Surrogate-model predictions

[surrogate r2SCAN+rVV10] Cmc21 Sr2Nb2O7(010) on Fm-3m LiBr(100): separation work = 0.6 J m⁻²
[surrogate r2SCAN+rVV10] F-43m BeSe(111)A on P63/mmc BN(0001): separation work = 0.4 J m⁻²
[surrogate r2SCAN+rVV10] film of Ti3Se4(10-10) on YVO4(100) (remark: this method failed a lab check: work of separation): separation work = 1.3 J m⁻²
[surrogate r2SCAN+rVV10] film of NbTe2(20-1) on Co2Si(001): separation work = 1.3 J m⁻²
[surrogate r2SCAN+rVV10] Fd-3m YRh2(110) on P21/c Bi2O3(010) (remark: this method failed a lab check: work of separation): separation work = 1.9 J m⁻²
[surrogate r2SCAN+rVV10] film of In(101) on ZrSiO4(100) (remark: this method failed a lab check: work of separation): separation work = 0.6 J m⁻²
[surrogate r2SCAN+rVV10] film of Mg2NF(001) on SiC(110) (F-43m): separation work = 2.3 J m⁻²
[surrogate r2SCAN+rVV10] film of Tl(0001) on ZnGeO3(0001) (remark: this method failed a lab check: work of separation): separation work = 0.7 J m⁻²
[surrogate r2SCAN+rVV10] Pmmn CuTe(001) on Imm2 Cu2GeTe3(010): separation work = 0.3 J m⁻²
[surrogate r2SCAN+rVV10] film of TiAl(101) on W-terminated W2B(001) (remark: this method has passed no lab check, and failed one on pairs that react): ideal work of separation (W_sep) = 5 J m⁻²
[surrogate r2SCAN+rVV10] film of CuZn(110) on CaMoO4(112) (remark: this method failed a lab check: a work of adhesion's change between two substrates): ideal work of separation (W_sep) = 0.5 J m⁻²
[surrogate r2SCAN+rVV10] film of NdHg(111) on NbAs2(20-1): separation work = 2.2 J m⁻²
[surrogate r2SCAN+rVV10] film of Ta5B6(010) on Li3PO4(100) (remark: this method failed a lab check: work of separation): separation work = 0.8 J m⁻²
[surrogate r2SCAN+rVV10] film of TiTc(110) on Hf3Te2(001): separation work = 1.6 J m⁻²
[surrogate r2SCAN+rVV10] film of TiB(210) on Ta(110): separation work = 4.7 J m⁻²
[surrogate r2SCAN+rVV10] Ibam V6Si5(110) on Pm-3m FeNi3(111): separation work = 4.7 J m⁻²
[surrogate r2SCAN+rVV10] film of Pt3Ge(211) on Fe4N(111): separation work = 4.3 J m⁻²
[surrogate r2SCAN+rVV10] Pbcn W2C(010) on P63/mmc LiO(0001) (remark: this method failed a lab check: work of separation): separation work = 3.8 J m⁻²
[surrogate r2SCAN+rVV10] film of Ni3N(11-21) on CaMg2N2(0001) (remark: this method failed a lab check: work of separation): separation work = 1.6 J m⁻²
[surrogate r2SCAN+rVV10] film of Ru(0001) on CaTiO3(100) (remark: this method failed a lab check: a work of adhesion's change between two substrates): ideal work of separation (W_sep) = 1.2 J m⁻²
[surrogate r2SCAN+rVV10] film of KZnF3(100) on LaTaO4(001): separation work = 1.2 J m⁻²
[surrogate r2SCAN+rVV10] film of Mo3Al2C(100) on Sc3InN(100): separation work = 3.9 J m⁻²
[surrogate r2SCAN+rVV10] Pm-3m Ti3AlC(100) on Fm-3m Al(100): separation work = 2.6 J m⁻²
[surrogate r2SCAN+rVV10] film of Pd7Se4(010) on WC(10-10): separation work = 2.5 J m⁻²
[surrogate r2SCAN+rVV10] Au(111) on TaC(001) (rock salt structure) (remark: this method has passed no lab check, and failed one on pairs that react): ideal work of separation (W_sep) = 1.8 J m⁻²
[surrogate r2SCAN+rVV10] film of Pt2Te3(0001) on Nb3Se4(11-20): separation work = 0.3 J m⁻²
[surrogate r2SCAN+rVV10] film of TmIn3(100) on Nb5Si3(100): separation work = 2.9 J m⁻²
[surrogate r2SCAN+rVV10] film of Mg(0001) on BeO(10−10) (remark: this method failed a lab check: a work of adhesion's change between two substrates): ideal work of separation (W_sep) = 0.4 J m⁻²
[surrogate r2SCAN+rVV10] film of LaCd(100) on YOF(0001) (remark: this method failed a lab check: work of separation): separation work = 0.7 J m⁻²
[surrogate r2SCAN+rVV10] film of AgInTe2(110) on MgF2(100): separation work = 0.3 J m⁻²
[surrogate r2SCAN+rVV10] film of K(110) on N-terminated ε-TaN-type TaN(11−21) (remark: this method has passed no lab check, and failed one on pairs that react): ideal work of separation (W_sep) = 1.3 J m⁻²
[surrogate r2SCAN+rVV10] Pm-3m Sc3InN(110) on Pbcn AlTaO4(010) (remark: this method failed a lab check: work of separation): separation work = 2 J m⁻²